AlAsSb (Sb content 87.5%)/AlAsSb (Sb content 93.75%) heterojunction (substrate: GaSb(110)) | ML-HSE06 + SOC (remark: this method failed a lab check) | electron barrier from the first layer into the second: 0.01 eV
Sm2Si2O7 (P21/c) | ML-r²SCAN | hole mass: 3.7 m_e
Sr₂CrN₃ (#2) | ML-HSE06 | electronic permittivity: 5.63
C₁₂H₁₀Cl₂TlMo₂O₄ (#2) | ML-r²SCAN and r²SCAN+rVV10 | electronic permittivity: 3.56
BaAlPdGa₂ (#25) | ML-r²SCAN | estimated band gap: 0.00 eV
Ti₁₄Ga₃Pt₃Rh₂N₉ (#36) | ML-r²SCAN | estimated band gap: 0.00 eV
beta-Ca, dilute Ga solute | ML-r²SCAN | heat of solution from its element: -0.30 eV
C40-structured NbSi₂(0001)/Cd(0001) interface | ML-r²SCAN+rVV10 (remark: this method failed a lab check) | work of separation: 1.71 J/m²
a-Si₀.₅Ca₀.₃₄P₀.₁₆O₁.₇₄ | ML-r²SCAN (remark: a learned potential made the glass) | static dielectric constant: 6.81
InAlAs (In content 68.75%)/AlAsSb (Sb content 31.25%) heterojunction (substrate: GaAs(001)) | ML-HSE06 + SOC (remark: this method failed a lab check) | electron barrier from the first layer into the second: 0.23 eV
Co₂FeAl(110) contact to Si₂N₂O(010) | ML-r²SCAN+rVV10 with HSE06 band edges (remark: this method failed a lab check) | electron barrier: 4.10 eV
Al3Te4Os2Ru (R3) | ML-r²SCAN+rVV10 | estimated band gap: 0.00 eV
BaB₂C₁₆ (#42) | ML-r²SCAN | energy of formation: -0.13 eV/atom
Pb(111) on BeAl2O4(101) (olivine structure) | ML-r²SCAN+rVV10 with HSE06 band edges | electron barrier: 4.52 eV
C₁₂H₉Cl₄NO (#2) | ML-r²SCAN+rVV10 | hole mass: 8.7 m_e
K₂Ba₂P₃O₃F₁₅ (#15) | ML-r²SCAN | mean electron mass: 0.60 m_e